Machine-learning estimates, not calculations

## HfO2 [Pca21], B on Hf's site next to a vacancy of Hf
ML-HSE06 results
binding energy (positive if they attract) (Fermi level at mid-gap): 0.34 eV